Machine-learning estimates, not calculations

## PbClF(001) on ZnSb2O6(100)
estimated r²SCAN+rVV10 results
work of separation: 0.38 J/m2

## P63/mmc NiAs(10-10) on R-3m PtCoO2(01-12)
estimated r²SCAN+rVV10 results
work of separation: 1.38 J/m2

## I4/mmm WSi2(001) on Pmn21 Cu2CdSiS4(110)
estimated r²SCAN+rVV10 results
remark: this method failed a lab check: work of separation
work of separation: 1.16 J/m2

## Rh(111) on LaOBr(001) (matlockite structure)
estimated r²SCAN+rVV10 results
remark: this method failed a lab check: a work of adhesion's change between two substrates
work of separation: 0.55 J/m2

## I4/mmm TiAl3(112) on I4/mcm CuAl2(110)
estimated r²SCAN+rVV10 results
work of separation: 2.56 J/m2

## Pd(111)–Ni2Si(100) interface
estimated r²SCAN+rVV10 results
remark: this method has passed no lab check, and failed one on pairs that react
work of separation: 3.97 J/m2

## PtF4(010) on CdTe(111)B
estimated r²SCAN+rVV10 results
work of separation: 1.06 J/m2

## YbSi2(11-21) on V2AlC(0001)
estimated r²SCAN+rVV10 results
work of separation: 3.69 J/m2

## Fe(110) on Cu6Sn5(001)
estimated r²SCAN+rVV10 results
work of separation: 2.79 J/m2

## rhombohedral CuAlO2(11-20) on NiFe2O4(100) [spinel (110)]
estimated r²SCAN+rVV10 results
work of separation: 1.58 J/m2

## ScSe(100) on Pd(111)
estimated r²SCAN+rVV10 results
work of separation: 3.05 J/m2

## AlTaO4(010) on ScAlO3(110)
estimated r²SCAN+rVV10 results
work of separation: 2.35 J/m2

## TaTe4(110) on LaMg(110)
estimated r²SCAN+rVV10 results
work of separation: 2.02 J/m2

## CuAl2(110) on YOF(0001)
estimated r²SCAN+rVV10 results
remark: this method failed a lab check: work of separation
work of separation: 0.45 J/m2

## Gd2BiO2(103) on TiB(001)
estimated r²SCAN+rVV10 results
work of separation: 2.8 J/m2

## Lu(10-11) on HgIn(10-14)
estimated r²SCAN+rVV10 results
work of separation: 2.57 J/m2

## CuAu(101) on MgB2(10-11)
estimated r²SCAN+rVV10 results
work of separation: 2.38 J/m2

## Fm-3m Au(111) on C2/m Ga2O3(100)
estimated r²SCAN+rVV10 results
remark: this method failed a lab check: work of separation
work of separation: 0.64 J/m2

## Au(111)–ScN(001) interface
estimated r²SCAN+rVV10 results
remark: this method failed its lab check
work of separation: 1.19 J/m2

## P-3m1 PtSe2(0001) on P63mc ZnS(0001)A
estimated r²SCAN+rVV10 results
remark: this method failed a lab check: work of separation
work of separation: 0.26 J/m2

## Pt5Se4(001) on BaS(100)
estimated r²SCAN+rVV10 results
remark: this method failed a lab check: work of separation
work of separation: 0.82 J/m2

## Mg(10-11) on CrO2(110)
estimated r²SCAN+rVV10 results
work of separation: 3.39 J/m2

## TaAs(001) on BaS(100)
estimated r²SCAN+rVV10 results
remark: this method failed a lab check: work of separation
work of separation: 1.21 J/m2

## Cs2SnCl6(110) on Sr2SnS4(010)
estimated r²SCAN+rVV10 results
work of separation: 0.26 J/m2

## Cu(100) on FeNi3(111)
estimated r²SCAN+rVV10 results
work of separation: 3.72 J/m2

## Pm-3n Nb3Sn(111) on C2/m In2Si2O7(110)
estimated r²SCAN+rVV10 results
remark: this method failed a lab check: work of separation
work of separation: 2.31 J/m2

## Ir3Ge7(110) on KTbS2(10-14)
estimated r²SCAN+rVV10 results
remark: this method failed a lab check: work of separation
work of separation: 0.89 J/m2

## NbP(101) on Sn(100)
estimated r²SCAN+rVV10 results
work of separation: 1.82 J/m2

## SiGe(110) on Y6WO12(11-20)
estimated r²SCAN+rVV10 results
work of separation: 1.07 J/m2

## Mo2GaC(10-10) on Ba2ZnBi2(011)
estimated r²SCAN+rVV10 results
remark: this method failed a lab check: work of separation
work of separation: 1.07 J/m2

## Bi2Se3(0001) on BiOF(001)
estimated r²SCAN+rVV10 results
work of separation: 0.3 J/m2

## P63/mmc NbSe2(0001) on I4/mcm W5Si3(110)
estimated r²SCAN+rVV10 results
work of separation: 1.54 J/m2